# Output of a DFT surrogate for possibly hypothetical materials

When orthorhombic lithium strontium vanadate(010) surface [Cmcm] is calculated with ML-LDA, the ionization potential is 7.0 eV. When PtZr on amorphous Al2O3 is calculated with ML-r²SCAN (remark: a learned potential made the glass; this method failed a lab check), the WF_eff is 3.9 eV. When Pd(001) on MgO(110) (rock salt structure) is calculated with ML-r²SCAN+rVV10 with HSE06 band edges, the Schottky barrier height for electrons is 3.6 eV. We ran ML-r²SCAN on the Co–SiGe(001) interface and found that its γ_int is 1.1 J/m². We ran ML-r²SCAN with HSE06 band edges on a nitrogen-for-selenium substitution (N_Se) in monoclinic Ca5SeTe4 [C2/m] (remark: further charges may be stable) and found that its E(0/-1) - E_VBM is 0.5 eV. We ran ML-r²SCAN+U on monoclinic Ba3MgNp2O9(100) surface [C2] and found that its surface formation energy is 1.0 J/m². We ran ML-r²SCAN on amorphous Al74Si26 oxynitride with 37% N (remark: a learned potential made the glass) and found that its predicted energy gap including band tails is 3.2 eV. When NaGaS2 [P3m1] is calculated with ML-r²SCAN, the static dielectric constant is 12. We ran ML-r²SCAN on orthorhombic Ba2Ga3Si [Pmm2] and found that its shear elastic modulus is 39 GPa. We ran ML-r²SCAN+rVV10 on triclinic CaYNSe [P-1] and found that its B_0 is 83 GPa. When rhombohedral Co2PdSn4 [R-3m] is calculated with ML-r²SCAN, the shear elastic modulus is 50 GPa. When the LaGaO3–AgSbO3 heterointerface, (001) orientation, at the in-plane lattice constant of LSAT is calculated with an ML model of a dielectric-dependent hybrid + SOC (remark: this method failed a lab check), the valence-band edge of LaGaO3 above that of AgSbO3 is -0.8 eV.